Formula	Space group	Theory	εs
Nd3AsTe3	No. 214	ML-r2SCAN and r2SCAN+rVV10	21
BeCd2Te3	No. 169	ML-r²SCAN	10
RuScLaCa4BrO9	No. 5	ML-r²SCAN	19
Al2Sr3As4	No. 15	ML-r2SCAN and r2SCAN+rVV10	15
FeGdRbO3	No. 11	ML-r2SCAN, with HSE06's ε∞	12
FeAlC2O6	No. 1	ML-r2SCAN+U and HSE06	8
In2Br5	No. 9	ML-r2SCAN and r2SCAN+rVV10	8
Pb2SiSe4	P21/c	ML-r2SCAN and r2SCAN+rVV10	29
MnCoNaRbSe3	No. 14	ML-r2SCAN and r2SCAN+rVV10	9
Mg2Ag3AsO6	No. 193	ML-r²SCAN	9
PbTi5Pr2Ba2O16	No. 2	ML-r2SCAN+U, with PBEsol+U's ε∞	79
PtNi2Na2O6	No. 12	ML-r2SCAN+U and HSE06	9
Gd3YO6	No. 11	ML-r2SCANh	19
Nd6Si4S17	P-1	ML-r2SCANh	14
AlCaGeN3	No. 9	ML-r2SCAN and r2SCAN+rVV10	11
Sn12Ga2In3ScNa6	No. 2	ML-r2SCAN+rVV10	27
In4Cr6Mn5Ti5Se18S12	No. 146	ML-r²SCAN	18
TaKSi2O7	No. 100	ML-r²SCAN	10
TlOCN	No. 57	ML-r²SCAN	19
VMgCuO4	No. 63	ML-r2SCAN+U	12
cobalt(II) hexafluorosilicate	No. 148	ML-r2SCAN+U and HSE06	4.8
CoB2As3O12	No. 14	ML-r²SCAN	7
Ba6Si2GeMo3O18	No. 60	ML-r2SCAN+U and HSE06	16
Ba2Li6Ca3P6	C2/m	ML-r2SCANh	17